Machine-learning estimates, not calculations

ML-estimated r2SCAN+rVV10 predicts that a film of tetragonal Ti$_{5}$Se$_{4}$(100) on hexagonal LaZn$_{5}$(0001) has a work of separation (WoS) of 1.28 J m-2.
ML-estimated r2SCAN+rVV10 gives a film of orthorhombic Cr$_{3}$C$_{2}$(101) on fcc Cu(100) a work of separation (WoS) of 3.4 J m-2.
ML-estimated r2SCAN+rVV10 predicts that a film of perovskite Ti$_{3}$AlC(100) on tetragonal WSi$_{2}$(001) has a work of separation (WoS) of 3.65 J m-2.
ML-estimated r2SCAN+rVV10 gives P-3m1 MgI2(01-11) on P4/nmm AgLaOS(102) a work of separation (WoS) of 0.69 J m-2.